Compound & Symmetry & System & Theory & Remark & Result \\
\hline
Rb4ThW4O16 & C2/c & Rb antisite on the Th site, at the chemical potential limit most favorable to the defect & ML-r2SCAN with HSE06 band edges & further charges may be stable & formation energy with Fermi level in mid gap 3.01 eV \\
K3GdCl3Br3 & Cm & - & ML-HSE06 hybrid DFT & - & predicted band gap 5.61 eV \\
amorphous Ta68Ge16Sr11Si5 oxide & - & - & ML-r2SCAN with HSE06's shift & a learned potential made the glass; this method failed a lab check & predicted Tauc gap 4.83 eV \\
Sn in Cu at 400 K & - & - & ML-r2SCAN meta-GGA & - & free energy of segregation to grain boundaries -0.63 eV \\